Values estimated by a neural network for real and hypothetical materials

We ran ML-r2SCAN+rVV10 with HSE06 band edges on monolayer SnS2 on VSe2 (remark: this method failed a lab check) and found that its n-type barrier height is 0.35 eV.